Estimated by a model fitted to DFT

Task: estimate the ML-estimated HSE result for the Si-Mn pair (Si_Ce–Mnᵢ) in fluorite ceria.
Answer: complex binding energy (> 0 is attractive) for Si_Ce⁰ + Mnᵢ⁰ -> (Si_Ce–Mnᵢ)⁰ 1.25 eV

Task: estimate the estimated HSE result for the Cu-H pair (Cuᵢ–Hᵢ) in zinc-blende indium phosphide (F4̄3m, cubic) (remark: shallow levels aren't counted).
Answer: (2+/0) level's depth below the conduction band minimum 0.55 eV

Task: estimate the estimated HSE result for Sb on Si's site next to Se on Si's site in diamond cubic Si (Fd-3m).
Answer: complex binding energy (> 0 is attractive) for Sb_Si⁺ + Se_Si⁰ -> (Sb_Si–Se_Si)⁺ 0.65 eV

Task: estimate the ML-HSE result for the C-Sr pair (CSi–SrSi) in beta-silicon nitride (P6₃/m, hexagonal) (remark: shallow levels aren't counted).
Answer: (−/2−) level relative to the valence band maximum 2.44 eV

Q: What does estimated HSE give for Be on Hf's site next to Re on Hf's site in monoclinic HfO2 (P21/c) (remark: shallow levels aren't counted)?
A: The (0/−) level relative to the valence band maximum is 3.15 eV.

Q: What does ML-HSE give for the Re-Co pair (Re_In–Coᵢ) in CuAu-I ordered In₀.₅Ga₀.₅As (P4̄m2, tetragonal) (ordered alloy phase)?
A: The complex binding energy (> 0 is attractive) for Re_In⁰ + Coᵢ⁺ -> (Re_In–Coᵢ)⁺ is 0.31 eV.

Q: What does estimated HSE give for the Ti-Li pair (Ti_Mo–Liᵢ) in molybdenite (molybdenum disulfide) (P6₃/mmc, hexagonal) (remark: shallow levels aren't counted)?
A: The (0/−) level relative to the valence band maximum is 0.19 eV.

Q: What does estimated HSE give for Ag on Zn's site next to Hf on Zn's site in wurtzite ZnO (P63mc)?
A: The complex binding energy (> 0 is attractive) for Ag_Zn⁰ + Hf_Zn²⁺ -> (Ag_Zn–Hf_Zn)²⁺ is 0.25 eV.

Task: estimate the ML-estimated HSE result for the vacancy-Be pair (v_Te–Beᵢ) in zinc-blende ZnTe.
Answer: complex binding energy (> 0 is attractive) for neutral defects 0.89 eV

Q: What does ML-estimated HSE give for the Y-vacancy pair (YSi–VN) in sinoite (disilicon dinitride oxide)?
A: The complex binding energy (> 0 is attractive) for Y_Si⁻ + v_N⁺ -> (Y_Si–v_N)⁰ is 2.86 eV.

Task: estimate the ML-predicted HSE result for Sn on La's site next to Y on La's site in hexagonal La2O3 (P-3m1).
Answer: complex binding energy (> 0 is attractive) for Fermi level in the middle of the gap 0.17 eV

Q: What does ML-estimated HSE give for the Al-Mo pair (AlGa–MoGa) in wurtzite gallium nitride (P6₃mc, hexagonal) (remark: shallow levels aren't counted)?
A: The (+/0) level relative to the valence band maximum is 2.48 eV.